ML estimates (not calculations).

Calculations on C₉H₁₀N₂O (P-1, no. 2) with ML-r2SCAN+rVV10 yield a hole mass of 7.4 m_e.
With ML-r2SCAN+rVV10, we obtain for F-43m BP(110) on I-42d SiO2(100), fit 3 (remark: this method failed a lab check) a work of separation of 2.11 J/m².
With ML-r²SCAN, we obtain for Rb₂PdF₄ (P2₁/c, no. 14) an electronic permittivity of 2.33.
With ML-r2SCAN with HSE06 band edges, we obtain for the Ag₃In/zinc oxide (000-1) interface (remark: this method failed a lab check) an electron barrier of 0.55 eV.
With ML-BEEF-vdW, on RPBE's structures, we obtain for the HfTaOs₂(110) surface (Fm-3m, no. 225) an adsorption energy of H by BEEF-vdW of -0.78 eV.
Calculations on Pb on Bi's site in TbBi2O4Br (P4/mmm) with ML-HSE (remark: further charges may be stable; 4f levels left out) yield a transition level above valence band (0/-1) of 0.54 eV.
With ML-r²SCAN, we obtain for Cs₃NaGa₄Te₆ (C2/m, no. 12) an energy of formation of -0.87 eV per atom.
Calculations on the gadolinium monosilicide/aluminum nitride (10-10) interface with ML-r²SCAN yield an interface energy of 1.74 J/m².
Calculations on a β-Ga₂O₃/β-AlGa₀.₇₅In₀.₂₅O₃ heterostructure on a (−201) β-Al₀.₇₅Ga₁.₂₅O₃ substrate with an ML model of a dielectric-dependent hybrid with spin–orbit coupling (remark: this method failed a lab check) yield an electron barrier from the first layer into the second of 0.61 eV.
Calculations on a neutral sulfur vacancy in Fe₃Ge₂S₂ (I2₁3, no. 199) (S-rich) with ML-r²SCAN yield a defect formation energy of 2.43 eV.
With ML-r²SCAN, we obtain for Cs₂SrTe₂ (Pc, no. 7) an energy of formation of -1.48 eV per atom.
Calculations on amorphous 62.6MgO·27.5SiO₂·4.9Al₂O₃·4.9Ta₂O₅ with ML-HSE (remark: a learned potential made the glass) yield an estimated gap with tail states of 5.23 eV.